Surrogate-model predictions

Formula  Theory  Remark  Work per unit area to separate the interface into two free surfaces [J/m2]
cubic CoGa(111)/tetragonal BaNb4O6(001)  surrogate r2SCAN+rVV10  -  1.97
scheelite-type SrZnF4(001)/rhombohedral BiFeO3(11-20)  surrogate r2SCAN+rVV10  -  0.94
Pm-3m LaPb3(100) on Fm-3m CaO(100)  surrogate r2SCAN+rVV10  this method failed a lab check: work of separation  0.97
bcc V(110)/β-ThCl4(101)  surrogate r2SCAN+rVV10  this method failed a lab check: work of separation  1.1
orthorhombic Ir2Si(001)/β′-TaRu(101)  surrogate r2SCAN+rVV10  -  4.76
Pnma Pt2Ge3(001) on P6/mmm CoSn(10-10)  surrogate r2SCAN+rVV10  -  2.48
cubic YPt3(110)/cubic CsBr(110)  surrogate r2SCAN+rVV10  this method failed a lab check: work of separation  0.96
Fm-3m ZrB12(111) on Pm-3m Cu3Au(111)  surrogate r2SCAN+rVV10  -  3.85
R-3m B6As(10-11) on Fd-3m C(110)  surrogate r2SCAN+rVV10  -  3.54
cubic YMg(110)/M'-GdTaO4(001)  surrogate r2SCAN+rVV10  this method failed a lab check: work of separation  1.6
orthorhombic Cu2SnTe3(010)/C49 ZrSi2(010)  surrogate r2SCAN+rVV10  -  1.71
fcc Th(110)/delafossite PtCoO2(01-12)  surrogate r2SCAN+rVV10  -  3.31